Estimates for ideal, clean interfaces

YbSi₂ (112̄1) grown on MoC (101̄1) by ML-predicted r2SCAN+rVV10 → ideal work of separation 3.15 J m⁻²